Learned estimates of DFT results for possibly hypothetical materials:

## Gd1 K3 O8 P2 [P2<sub>1</sub>/m], at a temperature of 300 K
ML-r2SCAN meta-GGA results
isotopically pure lattice thermal conductivity: 1.2 W/(m K)

## (230)-oriented Ca1 In1 P1 Te1 surface [Pmn2<sub>1</sub>]
ML-r²SCAN+rVV10 results
VBM depth below vacuum: 4.9 eV

## Ca2 F10 Gd1 Lu1 [P2<sub>1</sub>3]
ML-r2SCAN meta-GGA results
remark: without LO-TO splitting
highest optical phonon frequency at Γ: 512 cm^-1

## Ag1 In1 Sr6 [I4/mmm]
ML-r2SCAN meta-GGA results
formation energy per atom: -0.2 eV/atom

## Al<sub>0.75</sub>In<sub>0.25</sub>Sb–Al<sub>0.625</sub>In<sub>0.375</sub>Sb heterointerface, pseudomorphic on InAs(001)
ML-HSE06 + SOC results
remark: this method failed a lab check
conduction band offset of In<sub>0.375</sub>Al<sub>0.625</sub>Sb with respect to In<sub>0.25</sub>Al<sub>0.75</sub>Sb: 0.0 eV

## a-Si<sub>0.46</sub>Al<sub>0.35</sub>Hf<sub>0.19</sub>O<sub>1.825</sub>
ML-r²SCAN with HSE06's shift results
remark: a learned potential made the glass; this method failed a lab check
estimated optical band gap (Tauc): 6.2 eV

## KTa0.75Nb0.25O3/Sr0.5Pb0.5TiO3 on KTaO3(001)
an ML model of a dielectric-dependent hybrid + SOC results
remark: this method failed a lab check
conduction band offset of Sr<sub>0.5</sub>Pb<sub>0.5</sub>TiO<sub>3</sub> with respect to KTa<sub>0.75</sub>Nb<sub>0.25</sub>O<sub>3</sub>: 0.2 eV

## KCo2N2 [I4/mcm]
ML-HSE06 hybrid DFT results
estimated band gap: 0.0 eV

## Te2 Tl1 [Pnnm], V<sub>Te</sub> (q = 0) center, Te-rich growth conditions
ML-r2SCAN meta-GGA results
defect formation enthalpy ΔH<sub>f</sub>: 0.4 eV

## amorphous Sb15Bi75Se10
ML-r²SCAN+rVV10 results
remark: a learned potential made the glass
formation energy: 0.0 eV/atom

## As1 S5 Y1 Zr1 [P6<sub>3</sub>mc]
ML-r²SCAN+rVV10 results
effective hole mass: 1.0 mₑ

## β-Ga<sub>1.5</sub>In<sub>0.5</sub>O<sub>3</sub>–β-Al<sub>0.25</sub>In<sub>0.25</sub>Ga<sub>1.5</sub>O<sub>3</sub> heterointerface, pseudomorphic on β-In<sub>0.25</sub>Ga<sub>1.75</sub>O<sub>3</sub>(010)
an ML model of a dielectric-dependent hybrid + SOC results
remark: this method failed a lab check
conduction band offset of β-Al<sub>0.25</sub>In<sub>0.25</sub>Ga<sub>1.5</sub>O<sub>3</sub> with respect to β-In<sub>0.5</sub>Ga<sub>1.5</sub>O<sub>3</sub>: 0.4 eV